Neural-network predictions for known or invented materials.

With ML-r2SCAN meta-GGA, we obtain for YPtZn3 (P21/m) a shear modulus of 29 GPa.

With ML-r2SCAN+U, we obtain for a (001)-oriented surface of orthorhombic CaY2O4 (Pmma) an ionization potential of 6.0 eV.

Calculations on HoN (100) (Fm-3m) on top of Mg2Sn (110) (Fm-3m) with ML-r2SCAN+rVV10 (remark: this method failed a lab check) yield a work of separation of 0.9 J/m².

With ML-r2SCAN meta-GGA, we obtain for Pt2ZnAl2Ge (I-42d) a predicted band gap of 0.0 eV.

With ML-r2SCAN+rVV10, we obtain for amorphous Hf54Zn46 oxide (remark: a learned potential made the glass) a formation energy of -2.9 eV/atom.

With ML-HSE06 hybrid DFT, we obtain for K2MnH9 (P-62m) a predicted band gap of 5.5 eV.

Calculations on Y5Al (P4/mmm) with ML-r2SCAN meta-GGA yield a plasma frequency of 2.4 eV.

Calculations on amorphous SiO2/HfO2 with an oxide layer of Tm, at 3.6×10¹⁴ cations/cm² with ML-r2SCAN meta-GGA (remark: a learned potential made the glass; this method failed a lab check; the HfO2 is largely crystalline) yield a threshold shift of -0.24 V.

With ML-r2SCAN meta-GGA, we obtain for ZnO (000-1) with a VPd3 overlayer an interface energy of 0.7 J/m².

Calculations on triclinic Ag10Ge3S11 (P-1) with ML-r2SCAN meta-GGA yield a mean electron effective mass of 0.22 electron masses.

With ML-HSE06 hybrid DFT, we obtain for KNaCuAsSe4 (I-4) a predicted band gap of 1.4 eV.

With ML-r2SCAN+rVV10, we obtain for Cd (0001) on trigonal boria-structured B2O3 (01−11) (remark: this method failed a lab check) a work of separation of 0.3 J/m².

Calculations on the AlAs0.6875P0.3125/In0.25Ga0.75As0.8125Sb0.1875 interface (substrate: GaAs(001)) with ML-HSE06 with spin–orbit coupling (remark: this method failed a lab check) yield a hole barrier from the first layer into the second of -1.1 eV.

With ML-r2SCAN with HSE06's shift, we obtain for melt-quenched amorphous Hf0.69Sc0.31O0.49N0.91 (remark: a learned potential made the glass; this method failed a lab check) a predicted Tauc gap of 3.0 eV.

Calculations on a (11-1)-oriented surface of monoclinic KNdO2 (P2_1/c) with ML-r2SCAN meta-GGA (remark: 4f levels left out) yield an ionization potential of 3.6 eV.

With ML-r2SCAN meta-GGA, we obtain for orthorhombic RaBaAl4O8 (Imm2) a hole mass of 6 m_e.